Machine-learning estimates, not calculations

estimated HSE06 gives a complex of barium substituting for gallium and cadmium in place of one gallium atom in alpha-GaN (remark: shallow levels aren't counted) an energy of the 0/-1 transition above the valence band top of 0.99 eV.

ML-predicted HSE06 gives the N-on-O substitution with the C interstitial as its nearest neighbour in hexagonal La2O3 (remark: shallow levels aren't counted) a +3/+1 charge-state transition energy above the VBM of 3.05 eV.

ML-HSE06 predicts that interstitial O next to the Li_i defect in monoclinic HfO2 (remark: shallow levels aren't counted) has a transition level above valence band (+1/-1) of 2.12 eV.

surrogate HSE06 gives Be on Al's site next to a vacancy of Al in α-Al2O3 (remark: shallow levels aren't counted) a transition level above valence band (-3/-4) of 2.92 eV.

ML-predicted HSE06 gives a complex of substitutional Mo on the Si sublattice and Sn at a Si site in Si2N2O (space group Cmc21) (remark: shallow levels aren't counted) a location of ε(-2/-3) above the valence band edge of 6.01 eV.

ML-predicted HSE06 gives the nearest-neighbour pair of Y on the Ti sublattice and an extra Li atom between lattice sites in anatase (TiO2) (remark: shallow levels aren't counted) a +2/+1 ionization level above the VBM of 0.83 eV.

estimated HSE06 gives potassium in place of one zinc atom beside hafnium at a zinc site in zinc-blende ZnS (remark: shallow levels aren't counted) a E(0/-1) − E_VBM of 2.97 eV.

surrogate HSE06 predicts that one Ni atom in place of a host Ge atom as a nearest neighbour of one K atom in place of a host Ge atom in Ge-I (remark: shallow levels aren't counted) has a transition level for -1/-2 relative to the VBM of 0.68 eV.

ML-HSE06 gives B at a site normally held by Zn next to Ga occupying one O site in crystalline InGaZnO4, with Ga and Zn ordered in rows (remark: shallow levels aren't counted) a transition level above valence band (+1/0) of 2.12 eV.

ML-estimated HSE06 predicts that the Hf_La-P_O pair in rhombohedral LaAlO3 (remark: shallow levels aren't counted) has a transition level above valence band (+2/0) of 2.28 eV.

ML-predicted HSE06 predicts that F on O's site next to interstitial N in hafnon, HfSiO4 (remark: shallow levels aren't counted) has a transition level above valence band (+1/0) of 2.3 eV.

ML-estimated HSE06 gives strontium in place of one silicon atom paired with titanium substituting for silicon in β-Si3N4 (remark: shallow levels aren't counted) a ε(-1/-2) − E_V of 2.13 eV.

ML-HSE06 predicts that Mo on W's site next to interstitial Cr in 2H-WSe2 (space group P63/mmc) (remark: shallow levels aren't counted) has a transition level for +2/+1 relative to the VBM of 0.76 eV.

ML-estimated HSE06 gives Be on Zr's site next to N on O's site in monoclinic ZrO2 (remark: shallow levels aren't counted) a +5/+3 level, VBM-referenced of 0.99 eV.

estimated HSE06 gives a complex of a La atom occupying a Ge site and a Ge vacancy in rutile GeO2 (remark: shallow levels aren't counted) a ε(+1/0) − E_V of 0.88 eV.

ML-estimated HSE06 predicts that interstitial Si with the Br_Si substitutional defect as its nearest neighbour in Si-I (remark: shallow levels aren't counted) has an energy of the +1/0 transition above the valence band top of 0.87 eV.

ML-HSE06 predicts that As on the N site next to an extra, interstitial C atom in wurtzite AlN (space group P63mc) (remark: shallow levels aren't counted) has a thermodynamic -1/-2 level above the valence band of 4.05 eV.

ML-estimated HSE06 predicts that the Ga_i defect directly beside one Cu atom in an interstitial position in β-Ga2O3 (space group C2/m) (remark: shallow levels aren't counted) has a ε(+5/+4) − E_V of 1.17 eV.

estimated HSE06 gives a complex of one N atom in place of a host O atom and Li substituting for Be at nearest-neighbour separation in bromellite (BeO) (remark: shallow levels aren't counted) a -1/-2 level relative to the VBM of 4.24 eV.

ML-predicted HSE06 predicts that the Cl_O-V_Sn pair in rutile SnO2 (space group P42/mnm) (remark: shallow levels aren't counted) has a thermodynamic charge transition level (0/-1) from the valence band of 1.75 eV.

ML-estimated HSE06 gives the 1NN complex of one Mn atom in an interstitial position with the In-on-Mg substitution in MgO (space group Fm-3m) (remark: shallow levels aren't counted) a transition level for +1/0 relative to the VBM of 5.54 eV.

estimated HSE06 predicts that a nearest-neighbor pair of an extra, interstitial Fe atom and a F atom at an interstitial site in diamond (remark: shallow levels aren't counted) has a 0/-1 thermodynamic level (from VBM) of 4.8 eV.

surrogate HSE06 gives one O atom in an interstitial position as a nearest neighbour of Ag substituting for Si in α-quartz SiO2 (remark: shallow levels aren't counted) a -2/-3 thermodynamic level (from VBM) of 5.48 eV.

estimated HSE06 predicts that the La_Zr-Cr_i complex in HfZrO4 (space group Pc) (an ordered alloy) (remark: shallow levels aren't counted) has a thermodynamic charge transition level (0/-1) from the valence band of 3.9 eV.